Machine-learning estimates, not calculations

- Ti5Si4 (001) [P41212]/PdSb2 (100) [Pa-3]: ML-estimated r2SCAN+rVV10 work of separation 2.51 J/m²
- P4/mmm TiAlN2(001) [rock salt (100)] on R-3m NaHoS2(0001): ML-estimated r2SCAN+rVV10 (remark: this method failed a lab check: work of separation) work of separation 0.72 J/m²
- ScGe (010) [Cmcm]/LiAlGe (110) [F-43m]: ML-estimated r2SCAN+rVV10 (remark: this method failed a lab check: work of separation) work of separation 1.53 J/m²
- Cmcm Zr3AlN(021) on Pm-3m TmAu(100): ML-estimated r2SCAN+rVV10 work of separation 3.3 J/m²
- HfC (100) [Fm-3m]/Ca3SnO (110) [Pm-3m]: ML-estimated r2SCAN+rVV10 (remark: this method failed a lab check: work of separation) work of separation 0.92 J/m²
- Hf (0001) [P63/mmc]/Ba2NF (10-14) [R-3m]: ML-estimated r2SCAN+rVV10 (remark: this method failed a lab check: work of separation) work of separation 1.68 J/m²
- Pnma CoB(001) on P63/mmc Tc(10-10): ML-estimated r2SCAN+rVV10 work of separation 5.05 J/m²
- W (110) on a Si-terminated RuSi (111) substrate: ML-estimated r2SCAN+rVV10 (remark: this method has passed no lab check, and failed one on pairs that react) work of separation 4.38 J/m²
- Ti (10-11) [P63/mmc]/TmAu (110) [Pm-3m]: ML-estimated r2SCAN+rVV10 work of separation 3.05 J/m²
- Fm-3m La(100) on I4/mmm HfH2(112): ML-estimated r2SCAN+rVV10 work of separation 2.24 J/m²
- R-3c Ti2O3(01-12) on Pm-3m LaAlO3(100): ML-estimated r2SCAN+rVV10 (remark: this method failed a lab check: work of separation) work of separation 2.71 J/m²
- RbLuO2 (0001) [R-3m]/CsPbBr3 (110) [Pm-3m]: ML-estimated r2SCAN+rVV10 work of separation 0.24 J/m²
- Fm-3m Ni(110) on Fm-3m ZrO2(111): ML-estimated r2SCAN+rVV10 (remark: this method failed a lab check: work of separation) work of separation 1.55 J/m²
- AgTaF6 (001) [P42/mcm]/YVO4 (110) [I41/amd]: ML-estimated r2SCAN+rVV10 work of separation 0.49 J/m²
- YMg (110) [Pm-3m]/HfSi (001) [Pnma]: ML-estimated r2SCAN+rVV10 work of separation 2.38 J/m²
- TmMg (100) [Pm-3m]/YbHg (110) [Pm-3m]: ML-estimated r2SCAN+rVV10 work of separation 2.18 J/m²
- LaS (100) [Fm-3m]/Y5Si3 (10-10) [P63/mcm]: ML-estimated r2SCAN+rVV10 work of separation 1.46 J/m²
- Fm-3m LaS(100) on F-43m InAs(110): ML-estimated r2SCAN+rVV10 (remark: this method failed a lab check: work of separation) work of separation 1.13 J/m²
- R32 Ni3S2(01-12) on P21/c Pt5Se4(001): ML-estimated r2SCAN+rVV10 work of separation 1.62 J/m²
- HfSiS (001) [P4/nmm]/Ta5B6 (010) [Cmmm]: ML-estimated r2SCAN+rVV10 work of separation 1.26 J/m²
- Pt2Si (100) [I4/mmm]/TiSi2 (111) [Fddd]: ML-estimated r2SCAN+rVV10 work of separation 2.9 J/m²
- RbGeI3 (100) [Pm-3m]/Ba2CaWO6 (110) [I4/m]: ML-estimated r2SCAN+rVV10 work of separation 0.87 J/m²
- MoB (001) [I41/amd]/RbCl (100) [Fm-3m]: ML-estimated r2SCAN+rVV10 (remark: this method failed a lab check: work of separation) work of separation 0.43 J/m²
- Y3Ge4 (001) [Cmcm]/HfTe2 (0001) [P-3m1]: ML-estimated r2SCAN+rVV10 work of separation 0.91 J/m²